{"compound": "amorphous Al₂O₃ with a FeOs metal gate", "method": "ML-r²SCAN", "remark": "a learned potential made the glass; this method failed a lab check", "effective work function [eV]": 4.59}
{"compound": "Zr3Si on amorphous SiO2", "method": "ML-r²SCAN", "remark": "a learned potential made the glass; this method failed a lab check", "effective work function [eV]": 3.70}
{"compound": "amorphous Al₂O₃ with a crystalline Mo₃Mg metal gate, interfacial oxygen 2 nm⁻²", "method": "ML-r²SCAN", "remark": "a learned potential made the glass; this method failed a lab check", "effective work function [eV]": 4.03}
{"compound": "amorphous ZrO₂ with a Ni₃Ti metal gate, interfacial oxygen 2 nm⁻²", "method": "ML-r²SCAN", "remark": "a learned potential made the glass; this method failed a lab check", "effective work function [eV]": 4.13}